# Neural-network predictions for possibly hypothetical materials

Calculations on RbAgScBr5 in C2/c, monoclinic with ML-r²SCAN+rVV10 shifted to the HSE06 gap yield a lowest photon energy with direct absorption coefficient α_dir ≥ 10 μm⁻¹ of 4.1 eV.
Calculations on BaGaF5 in P212121, orthorhombic with ML-r²SCAN shifted to the HSE06 gap yield a lowest photon energy with direct absorption coefficient α_dir ≥ 10 μm⁻¹ of 9.3 eV.
With ML-r²SCAN shifted to the HSE06 gap, we obtain for Cs3SrCa2H9 in P-3m1 a lowest photon energy with direct absorption coefficient α_dir ≥ 10 μm⁻¹ of 4.6 eV.
Calculations on KRb2UBr6 in C2/c, monoclinic with ML-r²SCAN+U shifted to the HSE06 gap yield a lowest photon energy with direct absorption coefficient α_dir ≥ 10 μm⁻¹ of 3.8 eV.
With ML-r²SCAN+rVV10 shifted to the HSE06 gap, we obtain for CsRb2HBrNO4 in P-1 a lowest photon energy with direct absorption coefficient α_dir ≥ 10 μm⁻¹ of 5.5 eV.
Calculations on CsCoUS3 in Cmcm, orthorhombic with ML-r²SCAN+rVV10 shifted to the HSE06 gap yield a lowest photon energy with direct absorption coefficient α_dir ≥ 10 μm⁻¹ of 1.8 eV.
Calculations on Li8SiSn3Ge4Te16 in C2, monoclinic with ML-r²SCAN+rVV10 shifted to the HSE06 gap yield a lowest photon energy with direct absorption coefficient α_dir ≥ 10 μm⁻¹ of 1.8 eV.
Calculations on Cs2PoS3 in P321, trigonal with ML-r²SCAN+rVV10 shifted to the HSE06 gap yield a lowest photon energy with direct absorption coefficient α_dir ≥ 10 μm⁻¹ of 3.2 eV.